| formula | functional | remark | result |
|---|---|---|---|
| ZnO/In0.25Al0.3125Ga0.4375N heterostructure grown on AlN(0001) | ML-HSE06 + SOC | this method failed a lab check | CBM of In0.25Al0.3125Ga0.4375N relative to ZnO 0.04 eV |
| Si0.125Ge0.875/Hg0.0625Cd0.9375S heterostructure grown on ZnSe0.5625Te0.4375(001) | ML-HSE06 + SOC | this method failed a lab check | CBM of Hg0.0625Cd0.9375S relative to Si0.125Ge0.875 -0.32 eV |